Formula	Space group	System	Functional	Remark	Result
K2ZrSi3O9	P63/m	Sr on K's site	ML-r2SCAN with HSE06 band edges	further charges may be stable	(+/0) CTL above the VBM 5.59 eV
single-layer phosphorene supported on Sn(100)	-	-	ML-r2SCAN+rVV10 with HSE06 band edges	this method failed a lab check	φ_Bn 0.45 eV